| compound | symmetry | functional | plasma frequency along the direction where it is lowest [eV] |
|---|---|---|---|
| NbLa₆Ge₅B₂C | P6̄m2 | ML-r²SCAN | 1.35 |
| Al₄CuCa₃ | Pmmn | ML-r²SCAN | 1.39 |
| GaTi₂Si | Pmma | ML-r²SCAN | 2.71 |
| ZnCrPd6 | P4/mmm | ML-r²SCAN | 2.95 |
| In₅Pt₂Nb₄ | P2/m | ML-r²SCAN | 2.00 |
| La2Al2P3 | C2/m | ML-r²SCAN | 1.16 |
| SnNi₄Ca₂Sb₃ | P4̄m2 | ML-r²SCAN | 4.01 |
| Ni₂Mg₂Y₃ | Cmmm | ML-r²SCAN | 2.58 |
| palladium diphosphide (PdP₂) | Pnnm | ML-r²SCAN | 2.31 |
| YInPt₂Ca | P4/nmm | ML-r²SCAN | 3.46 |
| Rh₄PdCuGaMn₃ | P3̄m1 | ML-r²SCAN | 3.34 |
| In₃Cu₆Ba₂ | P6̄2m | ML-r²SCAN | 3.08 |
| Ru2ZnAs | Cmcm | ML-r²SCAN | 3.37 |
| ZrIrGe | Pnma | ML-r²SCAN | 2.53 |
| Mn2RhAg6 | C2/m | ML-r²SCAN | 4.01 |
| Ru2Ag | Cmcm | ML-r²SCAN | 3.18 |
| PtPd₂Al₄LaCa₂ | Pmmm | ML-r²SCAN | 2.86 |
| Sc₈Sb₂Zn | C2/m | ML-r²SCAN | 1.28 |
| Ag₂In₄Sc₃Y₃ | P4/mmm | ML-r²SCAN | 2.24 |
| VCrPt6 | P-6m2 | ML-r²SCAN | 2.77 |
| Zn₂AuZr₂ | P4/mbm | ML-r²SCAN | 2.17 |
| Zn₆Rh₅Pt | P6̄m2 | ML-r²SCAN | 5.20 |
| Re₄VGe₄ | I4/m | ML-r²SCAN | 1.99 |
| Dy₂U₄AsTe | P2/m | ML-r²SCAN+rVV10 | 1.44 |
| 5M martensite GaMnNi₂ | - | ML-r²SCAN | 5.15 |
| MnFe5Si3 | P-31m | ML-r²SCAN | 2.39 |
| Ni₃HfSr | P3m1 | ML-r²SCAN+rVV10 | 1.84 |
| Mo₁₀Sn₂₀V₁₅Ti₆Hf₄ | C2/m | ML-r²SCAN | 1.36 |
| Al₉Mg₃Y₂ | C2/c | ML-r²SCAN | 3.17 |
| Sr2NiOsO6 | P-3m1 | ML-r²SCAN+U | 0.77 |
| Pd₉Ir₃BiCr₂Sc₄ | I4̄m2 | ML-r²SCAN | 1.69 |
| VZr₆Sb₂ | P6̄2m | ML-r²SCAN | 1.54 |